| crystal | space group | system | theory | remark | transition level above valence band (0/-1) [eV] |
|---|---|---|---|---|---|
| MgMnTe2 | P3m1 | Li on Mn's site | ML-r2SCAN+rVV10 with HSE06 band edges | further charges may be stable | 0.51 |